Estimated by a model fitted to DFT

quartz (SiO$_2$) in P3$_2$21, trigonal, Sc–Nb complex ($\mathrm{Sc_{Si}}$–$\mathrm{Nb_{Si}}$)
functional: surrogate DFT-HSE06
binding energy (positive if they attract) (Fermi level at the conduction band's bottom): -0.48 eV

wurtzite AlN in P6$_3$mc, hexagonal, P–Ni complex ($\mathrm{P_{Al}}$–$\mathrm{Ni_{Al}}$)
functional: estimated DFT-HSE06
binding energy (positive if they attract) (between neutral defects): 3.58 eV

InGaZnO4 in P2/m, P on O's site next to interstitial F, an ordered alloy
functional: surrogate DFT-HSE06
binding energy (positive if they attract) (P_O(-1) + F_i(-1) → P_O–F_i(-2)): 0 eV

4H-SiC in P6$_3$mc, hexagonal, Cl–Be complex ($\mathrm{Cl_{Si}}$–$\mathrm{Be_{Si}}$)
functional: ML-predicted DFT-HSE06
binding energy (positive if they attract) (between neutral defects): 4.25 eV

monoclinic ZrO$_2$, Sb–Cd complex ($\mathrm{Sb_{Zr}}$–$\mathrm{Cd_{Zr}}$)
functional: estimated DFT-HSE06
binding energy (positive if they attract) (Cd_Zr(-2) + Sb_Zr(+1) → Cd_Zr–Sb_Zr(-1)): 0.59 eV

monoclinic HfO$_2$ in P2$_1$/c, monoclinic, Mn–O complex ($\mathrm{Mn_{i}}$–$\mathrm{O_{Hf}}$)
functional: surrogate DFT-HSE06
binding energy (positive if they attract) (between neutral defects): 3.51 eV

cubic InP in F-43m, cubic, vacancy–Ga complex ($\mathrm{V_{In}}$–$\mathrm{Ga_{P}}$)
functional: estimated DFT-HSE06
binding energy (positive if they attract) (Ga_P(+2) + v_In(0) + h⁺ → Ga_P–v_In(+3)): 3.63 eV

wurtzite ZnO, Li–Ge complex ($\mathrm{Li_{i}}$–$\mathrm{Ge_{Zn}}$)
functional: estimated DFT-HSE06
binding energy (positive if they attract) (Fermi level at the valence band's top): -0.97 eV

monoclinic Ga$_2$O$_3$, Ni–Hf complex ($\mathrm{Ni_{i}}$–$\mathrm{Hf_{Ga}}$)
functional: ML-estimated DFT-HSE06
binding energy (positive if they attract) (between neutral defects): 0.05 eV

hexagonal GaN, F–C complex ($\mathrm{F_{N}}$–$\mathrm{C_{Ga}}$)
functional: ML-DFT-HSE06
binding energy (positive if they attract) (C_Ga(+1) + F_N(+2) → C_Ga–F_N(+3)): 0.68 eV

2H-MoS2 in P63/mmc, Hf on Mo's site next to interstitial H
functional: ML-predicted DFT-HSE06
binding energy (positive if they attract) (Fermi level at mid-gap): 1.2 eV

CuAu-I ordered InGaAs$_2$ in P-4m2, tetragonal, Re–Be complex ($\mathrm{Re_{In}}$–$\mathrm{Be_{In}}$), ordered alloy phase
functional: ML-estimated DFT-HSE06
binding energy (positive if they attract) (Be_In(-1) + Re_In(+2) → Be_In–Re_In(+1)): 0.42 eV

h-BN in P6$_3$/mmc, hexagonal, Ge–Be complex ($\mathrm{Ge_{B}}$–$\mathrm{Be_{B}}$)
functional: ML-predicted DFT-HSE06
binding energy (positive if they attract) (Be_B(0) + Ge_B(+1) → Be_B–Ge_B(+1)): 0.5 eV

zinc-blende AlAs in F-43m, cubic, K–H complex ($\mathrm{K_{i}}$–$\mathrm{H_{i}}$)
functional: ML-estimated DFT-HSE06
binding energy (positive if they attract) (Fermi level at mid-gap): 0.73 eV

α-Al$_2$O$_3$ in R-3c, rhombohedral, Zr–Ta complex ($\mathrm{Zr_{Al}}$–$\mathrm{Ta_{Al}}$)
functional: estimated DFT-HSE06
binding energy (positive if they attract) (Ta_Al(-1) + Zr_Al(-1) → Ta_Al–Zr_Al(-2)): 2.07 eV

cubic Y2O3 in Ia-3, Si on Y's site next to Zn on Y's site
functional: ML-DFT-HSE06
binding energy (positive if they attract) (Si_Y(+1) + Zn_Y(+1) → Si_Y–Zn_Y(+2)): 0.99 eV

cubic Sc2O3 in Ia-3, I on O's site next to a vacancy of O
functional: surrogate DFT-HSE06
binding energy (positive if they attract) (Fermi level at the conduction band's bottom): 0.92 eV

anatase TiO2 in I41/amd, S on O's site next to interstitial vanadium (V, which isn't a vacancy)
functional: surrogate DFT-HSE06
binding energy (positive if they attract) (S_O(0) + vanadium_i(+2) → S_O–vanadium_i(+2)): 0.02 eV